Compound	Symmetry	Theory	Result
monoclinic FeO(SeO4)	C2/c, no. 15	ML-r²SCAN+U	effective hole mass 4.3 m_0
orthorhombic LiBeCuC2O6	Imm2, no. 44	ML-DFT (r2SCAN)	effective hole mass 10.0 m_0
orthorhombic KCuZnTiS4	Ama2, no. 40	ML-r²SCAN, averaged at 300 K, over all directions	average hole effective mass 2.17 m_0
orthorhombic ZnCoBO4	Pnma, no. 62	ML-r²SCAN+U	effective hole mass 4.0 m_0
triclinic Rb2AgSrBr6	P-1, no. 2	ML-r²SCAN+U+rVV10	effective hole mass 2.94 m_0
monoclinic Rb2UO2F4	C2/m, no. 12	ML-r²SCAN+rVV10, averaged at 300 K	average hole effective mass 12.8 m_0
triclinic NaLa4YMn3Si3O20	P-1, no. 2	ML-DFT (r2SCAN)	effective hole mass 4.7 m_0
orthorhombic CaLa6Tl2S5F12	Cmc21, no. 36	ML-DFT (r2SCAN)	effective hole mass 1.58 m_0
orthorhombic SrSn2O3	Pnna, no. 52	ML-DFT (r2SCAN)	effective hole mass 1.16 m_0
orthorhombic In2WO6	P212121, no. 19	ML-DFT (r2SCAN)	effective hole mass 8.8 m_0
triclinic Ta2GeH10C3O4	P-1, no. 2	ML-r²SCAN+rVV10	effective hole mass 4.1 m_0
monoclinic Gd2Ru2O7	P21/c, no. 14	ML-r²SCAN+U	effective hole mass 4.1 m_0
monoclinic LiBiO2(OH)2	C2/c, no. 15	ML-DFT (r2SCAN)	effective hole mass 4.5 m_0
monoclinic CsInP2O7	P21/c, no. 14	ML-DFT (r2SCAN)	effective hole mass 7.7 m_0
Ba3P2S8	P21/c	ML-r²SCAN+rVV10	effective hole mass 1.28 m_0
tetragonal Gd2MoO5	P42/m, no. 84	ML-DFT (r2SCAN)	effective hole mass 4.2 m_0
triclinic Si13H15FN2O3	P-1, no. 2	ML-r²SCAN+rVV10	effective hole mass 3.9 m_0
monoclinic SrTa2S6	C2/m, no. 12	ML-r²SCAN+rVV10	effective hole mass 0.87 m_0
monoclinic Ag2Mo3Se3O16	C2, no. 5	ML-DFT (r2SCAN)	effective hole mass 8.6 m_0
Pb2SBrF	Cmme	ML-DFT (r2SCAN)	effective hole mass 0.73 m_0
triclinic K3Rb3Ga2Te7S5	P1, no. 1	ML-r²SCAN+rVV10	effective hole mass 2.16 m_0
monoclinic LiCuGe2O6	P21/c, no. 14	ML-r²SCAN+U	effective hole mass 6.1 m_0
monoclinic C7H7ClAuNO	P21/c, no. 14	ML-r²SCAN+rVV10	effective hole mass 4.1 m_0
cubic Hg3OBr4	P213, no. 198	ML-DFT (r2SCAN)	effective hole mass 4.8 m_0
orthorhombic Cs6Cd3Sn2Ge	Cmcm, no. 63	ML-DFT (r2SCAN)	effective hole mass 1.48 m_0
Li2Te	Cmcm	ML-DFT (r2SCAN)	effective hole mass 0.72 m_0
monoclinic Sn3O3N2	Cm, no. 8	ML-DFT (r2SCAN)	effective hole mass 2.22 m_0
orthorhombic Fr3Fe2S4	Pnma, no. 62	ML-r²SCAN+rVV10	effective hole mass 22.9 m_0
triclinic C12H11BrF2O	P-1, no. 2	ML-r²SCAN+rVV10	effective hole mass 9.5 m_0
orthorhombic RaSbO2At	Cmcm, no. 63	ML-r²SCAN+rVV10	effective hole mass 1.79 m_0
K2Mg2PoO6	C2/m	ML-DFT (r2SCAN)	effective hole mass 4.7 m_0
orthorhombic Si28H18F4O2	Ama2, no. 40	ML-r²SCAN+rVV10	effective hole mass 1.09 m_0